In place of calculations or measurements, all entries below give a machine-learned model's estimate of what the named method would yield. Some random noise has been added.

Next is interstitial niobium at the interface between Ru₂Si and SiGe(001) (remark: an idealized interface), where surrogate r²SCAN puts the segregation energy (final minus initial energy as the dopant leaves the semiconductor interior for the best interface site) at about -1.5 eV.
At the surrogate r²SCAN level, the segregation energy (negative when the best interface site is more stable than a site inside the semiconductor) for iron at an interstitial site placed at the WSi₂-on-Si(001) interface (remark: an idealized interface) is about -2.1 eV.
At the surrogate r²SCAN level, the dopant segregation energy (positive if the dopant prefers the semiconductor interior to every interface site) for substitutional zinc on the Si site at the boundary between Si(111) and a film of CaGe₂ (remark: an idealized interface) is -0.83 eV.
We consider the Ni₂In₃/Si(001) interface with the O_i defect (remark: an idealized interface), for which the surrogate r²SCAN segregation energy (negative when the best interface site is more stable than a site inside the semiconductor) is -0.6 eV.
Within surrogate r²SCAN, the dopant segregation energy (positive if the dopant prefers the semiconductor interior to every interface site) for a single tungsten interstitial sitting between the Au₂Ga (relaxed from COD 1510410) film and the Si(001) surface (remark: an idealized interface) comes to -1.5 eV.
We consider the gallium-on-Si substitution at the buried interface of Cu₂As (relaxed from COD 1527863)-covered Si(001) (remark: an idealized interface), for which the surrogate r²SCAN dopant segregation energy (positive if the dopant prefers the semiconductor interior to every interface site) is about -0.8 eV.
For reference, the surrogate r²SCAN segregation energy for aluminum occupying one Ge site at the interface that Ge(001) forms with Nb₃Au₂ (remark: an idealized interface) is -1.1 eV.
Note that the surrogate r²SCAN segregation energy (energy change on moving the dopant from inside the semiconductor to its most stable interface site) for the Pt₇Cu/Si(110) interface with an interstitial cobalt atom (remark: an idealized interface) is about -1.7 eV.
For the interface segregation energy for VCoSi on Si(111) with a single vanadium interstitial at the interface (remark: an idealized interface), the surrogate r²SCAN value is -2.0 eV.
If you need the interface segregation energy for aluminum occupying one Si site at the boundary between Si(001) and a film of Be₅Au (remark: an idealized interface), surrogate r²SCAN gives -1.18 eV.
According to surrogate r²SCAN, the segregation energy (dopant energy at the best interface site minus that inside the semiconductor) for gallium on the Ge sublattice placed at the LaPt₂ (relaxed from COD 1523578)-on-Ge(111) interface (remark: an idealized interface) equals about -0.4 eV.
Here the solute segregation energy (energy with the dopant at its preferred interface site less that with it in the semiconductor) for an interstitial sulfur atom sitting between the SrSi film and the Si(110) surface (remark: an idealized interface) is given by surrogate r²SCAN as -3.4 eV.
Modelling interstitial hydrogen at the plane of contact between Ni₃Ge and SiGe(001) (remark: an idealized interface) with surrogate r²SCAN, one finds that the solute segregation energy (energy with the dopant at its preferred interface site less that with it in the semiconductor) is about -1.0 eV.
Surrogate r²SCAN puts the interfacial dopant segregation energy for a single vanadium interstitial at the a-Sn₀.₆Zn₀.₄O₁.₆/Si(001) interface (remark: an idealized interface; a learned potential made the glass) at -1.8 eV.
Using surrogate r²SCAN, we find that the energy of segregation (dopant at the optimal interface site minus dopant in the semiconductor) for the Zn_i defect sitting between the Pd₂Ge film and the Si(111) surface (remark: an idealized interface) is -2.4 eV.
The value we adopt for the surrogate r²SCAN dopant segregation energy of the carbon interstitial at the interface of Si(111) with an overlayer of Pt₂Si (remark: an idealized interface) is -0.7 eV.
